# Output of a DFT surrogate for materials that may not exist (not simulated directly)

InAlF6 (Fm-3m) | ML-DFT-r2SCAN | Debye temperature: 509 K
monoclinic Ba₄O₃F₂ (C2/m) | ML-DFT-r2SCAN | Debye temperature: 228 K
RbPO2 (Pbcm) | ML-DFT-r2SCAN | Debye temperature: 235 K
monoclinic K₃VO₈C (Cm) | ML-DFT-r2SCAN | Debye temperature: 313 K
Sr2Ag3Ga4Al (P-4m2) | ML-DFT-r2SCAN | Debye temperature: 248 K
V4MoMn5 (P4/mmm) | ML-DFT-r2SCAN | Debye temperature: 453 K
Hf2SbTc (R3m) | ML-DFT-r2SCAN | Debye temperature: 281 K
tetragonal Rh₂NbNi₃ (P4/mmm) | ML-DFT-r2SCAN | Debye temperature: 433 K